# A fitted model's guesses

film of trigonal Nd2O2S(0001) on tetragonal BaTiO3(110) by ML-r2SCAN+rVV10 with HSE06 band edges (remark: 4f levels left out) => valence offset (film less substrate) 1.14 eV